Properties predicted by machine learning for known or invented materials (not first-principles results):

[an ML model of a dielectric-dependent hybrid+SOC] interface of Ag0.5K0.5TaO3 with BiGaO3 grown on LSAT(001) (remark: this method failed a lab check): electron barrier from the first layer into the second = 0.45 eV
[ML-HSE06+SOC] interface of Ga0.4375In0.5625As with Al0.5625In0.4375As grown on GaAs(001) (remark: this method failed a lab check): hole barrier from the first layer into the second = 0.36 eV